According to ML-DFT-r2SCAN, a dilute Ir solute in Ga (Fm-3m) has a solution energy relative to the elemental solute of -0.9 eV.

At the ML-DFT-r2SCAN level, the (100) surface of NaSrTiTaO6 (F-43m) shows a surface energy σ of 1.2 J/m².

According to ML-r2SCAN+rVV10, a-B₀.₃₂₉C₀.₆₇₁:H (30 at.% H, mass density 2.339 g cm⁻³) (remark: a learned potential made the glass) has a modulus of elasticity of 308 GPa.

According to ML-r2SCAN+rVV10, the (001) Y₅RuSb₂ surface (Pnma) has a work function φ of 3.0 eV.

At the ML-DFT-r2SCAN level, Cr₆AgSe₂ (P6̄2m) shows a compression modulus of 73 GPa.

According to ML-DFT-r2SCAN, the (213̄4) Hf₃UN₆ surface (R3̄) has an ionisation energy of 4.2 eV.

According to ML-r2SCAN+rVV10 with HSE06 band edges, monolayer BiOBr on Ca2N (remark: this method failed a lab check) has an n-type Schottky barrier of -0.7 eV.

At the ML-r2SCAN+rVV10 with HSE06 band edges level, a Ta₂Ni(211) [I4/mcm]/InP(111)B [F4̄3m] Schottky contact (remark: this method failed a lab check) shows an n-type Schottky barrier of 0.5 eV.

According to ML-r2SCAN+rVV10, a-Sr₁₈.₂Ta₁₃Hf₆O₆₂.₈ (remark: a learned potential made the glass) has a mass density of 6.5 g/cm^3.

At the ML-DFT-r2SCAN level, nickel-tantalum-aluminum metallic glass (57 at.% Ni, 34 at.% Ta and 9 at.% Al) (remark: a learned potential made the glass; the modulus is about 15% above a fully relaxed glass's) shows a modulus of elasticity of 147 GPa.

At the ML-r2SCAN+rVV10 level, a-Bi₂₀.₂Sn₁₆.₅O₆₃.₃ (remark: a learned potential made the glass) shows a modulus of elasticity of 70 GPa.

According to ML-DFT-r2SCAN, a neutral Al vacancy in Ir2Al3 (P-3m1) (Al-rich) has a formation enthalpy of 3.1 eV.

According to ML-DFT-r2SCAN, the (010) surface of Ag2Cr2GeS6 (C2/m) (from the bulk band edges) has an ionisation energy of 6.3 eV.

According to ML-r2SCAN+rVV10, a-Si₂₈Ta₄.₆O₆₇.₄ (remark: a learned potential made the glass) has an energy of formation from the elements of -3.0 eV per atom.

At the ML-r2SCAN with HSE06 band edges level, the point defect K_Sr in SrGeSeO₆ (P3̄1c) (remark: further charges may be stable) shows an acceptor ionization energy (0/−1) of 1.4 eV.

At the ML-DFT-r2SCAN level, Sc₃Ir₇La₄ (C2/m) shows a shear modulus μ of 35 GPa.